# Estimates from a network trained on simulations for known or invented materials (not simulated directly)

We ran ML-DFT-r2SCAN on a (211)-oriented surface of Zn3Ni12HgN4 (space group I-4) and found that its surface energy per unit area is 1.46 J m⁻².
When a (101)-oriented surface of SrPtLu2 (space group P2_1/m) is calculated with ML-DFT-r2SCAN, the surface energy per unit area is 0.77 J m⁻².
When a (001)-oriented surface of Mo5Ti (space group P4/mmm) is calculated with ML-DFT-r2SCAN, the surface energy per unit area is 3.02 J m⁻².
When a (001)-oriented surface of thallium(III) selenide (Tl2Se3) (space group C2/c) is calculated with ML-DFT-r2SCAN, the surface energy per unit area is 0.18 J m⁻².